Every entry in this file is a machine-learned estimate of what the listed functional would return, not a calculated or measured result. Some random noise has been added.

Checked the ML-estimated HSE06 overall binding energy for a vacancy decorated with two Mg and one Zn on adjacent substitutional sites in Si (remark: all defects neutral) and got 5.5 eV.
Property: pair binding energy (energy of the isolated neutral defects minus that of the neutral pair); system: the Al-on-Ge substitution paired with Ta substituting for Si at nearest-neighbour distance in SiGe, ordered as zinc blende (the real alloy is random); ML-estimated HSE06 value: 0.62 eV.
ML-estimated HSE06 | an interstitial Pd atom bound to a monovacancy with one C substituted in its first shell in germanium | interstitial trapping energy (energy before capture minus energy after, neutral charge states throughout) | about 3.7 eV
For reference, the ML-estimated HSE06 neutral complex binding energy for the 1NN complex of one Cr atom in an interstitial position with a substitutional Te atom in Si (Fd-3m) is 0.59 eV.
For an interstitial Pd atom held at a single S4V defect in Si (Fd-3m) (remark: all defects neutral), the binding energy of the added interstitial at the ML-estimated HSE06 level of theory is about 1.04 eV.
For vanadium on the Ge sublattice and an extra Ag atom between lattice sites in adjacent positions in the SiGe, ordered as zinc blende (the real alloy is random) lattice (remark: all defects neutral), the ML-estimated HSE06 pair binding energy is 2.1 eV.
For a system consisting of the nearest-neighbour pair of P at a site normally held by Si and the F_i defect in SiGe (F-43m), the ML-estimated HSE06 pairing energy (isolated neutral defects minus neutral pair, positive if bound) is 1.1 eV.
The ML-estimated HSE06 data give the complex binding energy (sum of the two neutral formation energies minus that of the neutral pair) for Ge (Fd-3m) containing Zn on a host lattice site and the Co_i defect as nearest neighbours as about 1.3 eV.
With the ML-estimated HSE06 functional, the interstitial trapping energy (energy before capture minus energy after, neutral charge states throughout) for the C_i defect added to a vacant site bordered by four S in substitutional positions in germanium works out to 1.2 eV.
The predicted trap binding energy (last interstitial only, all species neutral, positive if trapped) for a vacant site bordered by one B in substitutional positions in Si (Fd-3m) after capturing interstitial F, using ML-estimated HSE06, is about 2.8 eV.
For a single Pt atom replacing Si in the first coordination shell of Sb on the Ge sublattice in SiGe (F-43m), the pair binding strength (energy by which the neutral pair lies below its separate neutral constituents) expected from ML-estimated HSE06 is 1.6 eV.
We consider substitutional Cd and substitutional vanadium on the Si site in adjacent positions in the silicon lattice, for which the ML-estimated HSE06 pair binding energy (energy of the isolated neutral defects minus that of the neutral pair) is 1.4 eV.
Our ML-estimated HSE06 estimate of the binding energy (cost of moving the two defects far apart, all species neutral) for germanium containing an extra H atom between lattice sites and interstitial Ru as nearest neighbours is 2.1 eV.
The pair binding strength (energy by which the neutral pair lies below its separate neutral constituents) that ML-estimated HSE06 assigns to the 1NN complex of the Nb-on-Ge substitution with a single vanadium atom replacing Ge in germanium is 0.9 eV.
The predicted binding energy (cost of moving the two defects far apart, all species neutral) for the nearest-neighbour configuration of the Mn interstitial and one C atom in an interstitial position in SiGe, ordered as zinc blende (the real alloy is random), using ML-estimated HSE06, is 1.54 eV.
What does ML-estimated HSE06 give for the pair binding energy (neutral charge states, negative if unbound) of the Ba-on-Si substitution immediately neighbouring the Zr-on-Si substitution in silicon? 2.55 eV.
